# Predictions of a model fitted to DFT for real and hypothetical materials (not simulated directly)

ML-r2SCAN with HSE06 band edges run on Y6MoO12 [R-3], Mn on Y's site (remark: further charges may be stable) finished: (+/0) charge transition level above the VBM = 1.7 eV
ML-hybrid DFT (HSE06) run on Be5Sb2Te4 [I4_1/amd, tetragonal], Te antisite on the Sb site (TeSb) (remark: further charges may be stable) finished: (+/0) charge transition level above the VBM = 1.2 eV
ML-DD-RSH-CAM run on GaNOSr [Pca2_1, orthorhombic], C dopant on a N site (CN) (remark: further charges may be stable) finished: (+/0) charge transition level above the VBM = 1.4 eV
ML-hybrid DFT (HSE06) run on ordered Zr0.5Ti0.5O2 [P2/c, monoclinic], Li at an interstitial site (Li_i) (remark: further charges may be stable) finished: (+/0) charge transition level above the VBM = 4.1 eV
ML-hybrid DFT (HSE06) run on AsBaFMg [P4/nmm, tetragonal], Sc dopant on a Mg site (ScMg) (remark: further charges may be stable) finished: (+/0) charge transition level above the VBM = 2.0 eV
ML-r2SCAN+rVV10 with HSE06 band edges run on BaMg3CuAs3 [I-4], interstitial Mg (remark: further charges may be stable) finished: (+/0) charge transition level above the VBM = 1.2 eV
ML-r2SCAN+rVV10 with HSE06 band edges run on defect chalcopyrite zinc aluminum telluride, Fe dopant on a Zn site (FeZn) (remark: further charges may be stable) finished: (+/0) charge transition level above the VBM = 0.3 eV
ML-hybrid DFT (HSE06) run on CuAsO4 [C2/m], Sn on As's site (remark: further charges may be stable) finished: (+/0) charge transition level above the VBM = 0.4 eV
ML-r2SCAN with HSE06 band edges run on LuNbO4 (lutetium niobate) [C2/c, monoclinic], Ce dopant on a Lu site (CeLu) (remark: further charges may be stable) finished: (+/0) charge transition level above the VBM = 3.1 eV
ML-r2SCAN+rVV10 with HSE06 band edges run on ordered Al0.5Ga0.5As [I-42d, tetragonal], As antisite on the Ga site (AsGa) (remark: further charges may be stable) finished: (+/0) charge transition level above the VBM = 0.9 eV
ML-DD-RSH-CAM run on InSiTe [R-3m, rhombohedral], I dopant on a Te site (ITe) (remark: further charges may be stable) finished: (+/0) charge transition level above the VBM = 1.0 eV
ML-r2SCAN with HSE06 band edges run on Ag7PS6 [P213], As on S's site (remark: further charges may be stable) finished: (+/0) charge transition level above the VBM = 0.4 eV
ML-DD-RSH-CAM run on BaSO4 (barium sulfate) [Pnma, orthorhombic], missing O atom (VO) (remark: further charges may be stable) finished: (+/0) charge transition level above the VBM = 3.8 eV
ML-r2SCAN+rVV10 with HSE06 band edges run on C10H8Cu6Se2Zn [Cmce, orthorhombic], Mg dopant on a Cu site (MgCu) (remark: further charges may be stable) finished: (+/0) charge transition level above the VBM = 2.1 eV
ML-DD-RSH-CAM run on AlBaGaTe4 [P4/nbm, tetragonal], Si dopant on a Ga site (SiGa) (remark: further charges may be stable) finished: (+/0) charge transition level above the VBM = 1.9 eV
ML-hybrid DFT (HSE06) run on MgHgCd2Se4 [I-42m], Li on Mg's site (remark: further charges may be stable) finished: (+/0) charge transition level above the VBM = 0.1 eV